Estimates, from a fitted model

Columns: ML-estimated C_44 [GPa]; ML-estimated melting temperature [kelvin]
holmium thiophosphate, 23, 1300
Ho₀.₈₅Dy₀.₁₅, 25, 1600
elemental fluorine, 1.7, 78
Cu₀.₉Ni₀.₁, 80, 1300
Zn₀.₇₂₅₂Pb₀.₀₁₄₈Fe₀.₁₈Mn₀.₀₈Al₁.₉₉O₄, 140, 2000
Mo₅SiC₂, 130, 2400
VCu₂, 69, 1400
SiPd3, 71, 1500
PtC10, 58, 1700
OsSi2, 130, 1900
B2AsW5, 150, 2500
TbGaAl₂, 58, 1500
Hf₀.₇₅Ti₀.₂₅N₁.₃₃, 140, 2500
Ga₀.₉₇W₀.₀₃, 35, 490
In0.44Ga0.56Sb, 34, 840
ZnSb₂, 20, 810
KCo, 2.2, 690
Rb₂RuF₆, 14, 860
TaTiW, 76, 2500
AgBi₃.₈₈Au₀.₁₂F₁₃, 19, 790
SnSc, 41, 1700
ZrFe6Sn6, 55, 1400
Fm3̄m Ba₂C, 3.9, 1100